Machine-learning estimates (not simulated directly):

When InLi3Mn6O24Ti2 in P4mm is calculated with ML-r2SCAN+U+rVV10 shifted to the HSE06 gap, the birefringence at 589 nm is 0.37.
We ran ML-r2SCAN shifted to the HSE06 gap on BLa3N2O3 in Pnma and found that its birefringence at 589 nm is 0.080.
We ran ML-r2SCAN shifted to the HSE06 gap + spin-orbit coupling on AsBa2BiCd in Cmc21 and found that its birefringence at 589 nm is 0.34.
When LaMgRbS3 in Cmcm is calculated with ML-r2SCAN+rVV10 shifted to the HSE06 gap, the birefringence at 589 nm is 0.105.
When Al2F6Sn in P-3m1 is calculated with ML-r2SCAN shifted to the HSE06 gap, the birefringence at 589 nm is 0.171.
We ran ML-r2SCAN+rVV10 shifted to the HSE06 gap on BiLa2Rb3Se6 in C2/m and found that its birefringence at 589 nm is 0.226.
We ran ML-r2SCAN+rVV10 shifted to the HSE06 gap on O6P4Se4 in I-4c2 and found that its birefringence at 589 nm is 0.108.
When C10H4O9Ca2 in C2/c is calculated with ML-r2SCAN+rVV10 shifted to the HSE06 gap, the birefringence at 589 nm is 0.34.
We ran ML-r2SCAN shifted to the HSE06 gap + spin-orbit coupling on GaGe2SbTe6 in P1 and found that its birefringence at 589 nm is 0.63.
When BaCaO4Si in I4mm is calculated with ML-r2SCAN shifted to the HSE06 gap, the birefringence at 589 nm is 0.0210.
When Pb4B3O8Br in P4/mmm is calculated with ML-r2SCAN+U shifted to the HSE06 gap, the birefringence at 589 nm is 0.030.
When ordered Hf0.0625Zr0.9375O2 in I-42m is calculated with ML-r2SCAN shifted to the HSE06 gap, the birefringence at 589 nm is 0.075.
When Ag2F7YZn in Imma is calculated with ML-r2SCAN shifted to the HSE06 gap, the birefringence at 589 nm is 0.0082.
We ran ML-r2SCAN+rVV10 shifted to the HSE06 gap on C14H16O5 in P-1 and found that its birefringence at 589 nm is 0.35.
We ran an ML model of an independent-particle absorption spectrum (r2SCAN, shifted to HSE06's gap) on Zn2SiS2 in R3m and found that its birefringence at 589 nm is 0.070.
When PrGe3O9 in Aea2 is calculated with ML-r2SCAN+U shifted to the HSE06 gap, the birefringence at 589 nm is 0.088.
When AsF5 (arsenic pentafluoride) in P63/mmc is calculated with ML-r2SCAN+rVV10 shifted to the HSE06 gap, the birefringence at 589 nm is 0.0109.
When K2Li2DyTe4 in C2/m is calculated with ML-r2SCAN+rVV10 shifted to the HSE06 gap, the birefringence at 589 nm is 0.54.
We ran ML-r2SCAN+U shifted to the HSE06 gap on KMoH2F8 in Cccm and found that its birefringence at 589 nm is 0.048.
When La4N2O3 in Pnnm is calculated with ML-r2SCAN shifted to the HSE06 gap, the birefringence at 589 nm is 0.115.
We ran ML-r2SCAN shifted to the HSE06 gap on O12Rh2Se4Sr in P2/m and found that its birefringence at 589 nm is 0.125.
When N2NpRb in R-3m is calculated with ML-r2SCAN shifted to the HSE06 gap, the birefringence at 589 nm is 0.91.
We ran ML-r2SCAN+rVV10 shifted to the HSE06 gap on Ba2Mg2O2SeS in P3m1 and found that its birefringence at 589 nm is 0.084.
When Cs2K4Mg2O5 in C2/m is calculated with ML-r2SCAN shifted to the HSE06 gap, the birefringence at 589 nm is 0.043.
We ran ML-r2SCAN+U shifted to the HSE06 gap on Cr2FeO8Pu in Cmmm and found that its birefringence at 589 nm is 0.81.
When Co2Ga2SeTe3 in C2 is calculated with ML-r2SCAN+rVV10 shifted to the HSE06 gap, the birefringence at 589 nm is 0.42.
When Bi2CaK2Ti in P-4m2 is calculated with ML-r2SCAN+rVV10 shifted to the HSE06 gap, the birefringence at 589 nm is 0.33.
When FFr2H in R-3m is calculated with ML-r2SCAN+rVV10 shifted to the HSE06 gap, the birefringence at 589 nm is 0.0101.
We ran ML-r2SCAN shifted to the HSE06 gap on KAlMo2O8 (potassium aluminum molybdate) in C2/c and found that its birefringence at 589 nm is 0.028.
When AgAlO3Zn in C2/m is calculated with ML-r2SCAN shifted to the HSE06 gap, the birefringence at 589 nm is 0.078.
When As2O18Po2SrTi4 in P-31m is calculated with ML-r2SCAN shifted to the HSE06 gap, the birefringence at 589 nm is 0.151.
We ran ML-r2SCAN+rVV10 shifted to the HSE06 gap on Ba2GeS10Sb4 in P42/mbc and found that its birefringence at 589 nm is 0.163.